Neural-network predictions for real and hypothetical materials

[an ML model of a learned potential] glassy Ta0.41Si0.31Mg0.28O1.925: density = 4.93 g/cm³
[an ML model of a learned potential] glassy MgSiAlTiOxNy (Mg:Si:Al:Ti = 40:30:18:12, O:N = 60:40): density = 3.00 g/cm³
[an ML model of a learned potential] glassy Si0.53Y0.47O1.765: density = 3.74 g/cm³
[an ML model of a learned potential] glassy SiAlLaOxNy (Si:Al:La = 73:17:10, O:N = 76:24): density = 3.03 g/cm³
[an ML model of a learned potential] glassy Sr0.43Si0.39Sc0.18O1.48: density = 3.64 g/cm³
[an ML model of a learned potential] glassy AlSiOxNy (Al:Si = 70:30, O:N = 76:24): density = 2.85 g/cm³
[an ML model of a learned potential] amorphous Al69Si18Ta13 oxide: density = 3.60 g/cm³
[an ML model of a learned potential] glassy Ga0.05Si0.45As0.04Te0.16S0.3: density = 3.04 g/cm³